Values estimated by a neural network for materials that may not exist (not calculations)

| crystal | symmetry | system | functional | remark | result |
|---|---|---|---|---|---|
| ScSb (scandium antimonide) | P63mc | (11-20) facet, from the bulk band edges | ML-r2SCAN+rVV10 | - | ionisation energy 4.6 eV |
| Ca2La2Ag4Se7 | P-3m1 | (0001) surface, from the bulk band edges | ML-r2SCAN meta-GGA | - | ionisation energy 5.2 eV |
| Rb2MoF6 | P-3m1 | - | ML-r2SCAN+U | without LO-TO splitting | top zone-centre optical mode 589 cm^-1 |
| Cd(0001) on SiO2(111) (α-cristobalite structure) | - | - | ML-r2SCAN+rVV10 with HSE06 band edges | - | n-SBH 4.6 eV |
| BaSrGeO3 | C2/m | - | ML-r2SCAN meta-GGA | - | formation energy per atom -2.5 eV atom⁻¹ |
| SnO2(101)/Sr2Ge(001) | - | - | ML-r2SCAN+rVV10 | this method failed a lab check | separation work 2.2 J/m^2 |
| 4H-SiC channel with an amorphous Si0.9Ge0.1O1.9 dielectric | - | - | ML-r2SCAN with hybrid band edges | a learned potential made the glass; this method failed a lab check | electron tunneling barrier 2.6 eV |
| RuAl(110) bonded to rutile-structured MgF2(110) | - | - | ML-r2SCAN+rVV10 | this method failed a lab check | ideal work of separation (W_sep) 0.6 J/m^2 |